Machine-learning estimates, not calculations

Fm-3m VN(100) on F-43m NbFeSb(110) by ML-r2SCAN+rVV10 (remark: this method failed a lab check: work of separation) => work of separation 2.12 J/m²
Fm-3m GdSb(100) on P4/nmm HfSiS(001) by ML-r2SCAN+rVV10 => work of separation 1.19 J/m²
tetragonal Ta2Se(001) on tetragonal Hf2Ge(211) by ML-r2SCAN+rVV10 => work of separation 1.08 J/m²
cubic KHgF3(100) on orthorhombic CsCuO(100) by ML-r2SCAN+rVV10 => work of separation 1.27 J/m²
Pt(001) on HfO2(100) (polar orthorhombic hafnia structure) by ML-r2SCAN+rVV10 (remark: this method failed a lab check: a work of adhesion's change between two substrates) => work of separation 1.48 J/m²
hexagonal Pt2Ge(11-21) on cubic VH2(111) by ML-r2SCAN+rVV10 => work of separation 2.31 J/m²
tetragonal Pd4Se(100) on tetragonal PdHg(101) by ML-r2SCAN+rVV10 => work of separation 2.75 J/m²
P42/nmc HfO2(100) on Ia-3 Lu2O3(110) by ML-r2SCAN+rVV10 => work of separation 3.27 J/m²
tetragonal TiAl(110) on cubic CoGa(111) by ML-r2SCAN+rVV10 => work of separation 4.21 J/m²
tetragonal AcOCl(001) on tetragonal FeGa3(001) by ML-r2SCAN+rVV10 => work of separation 0.45 J/m²
trigonal Co2AlSi2(0001) on cubic Pd(110) by ML-r2SCAN+rVV10 => work of separation 4.25 J/m²
tetragonal Ti5Se4(100) on cubic Cu(110) by ML-r2SCAN+rVV10 => work of separation 1.13 J/m²